ML estimates (not simulated directly):

compound; space group; method; remark; result
Sc4Mn7Ge6(321) surface; Im-3m, cubic; ML-DFT-r2SCAN; -; surface energy 1.49 J/m²
amorphous HfO2 with an YBe overlayer; -; ML-DFT-r2SCAN; a learned potential made the glass; unrelaxed work of separation 3.55 J/m²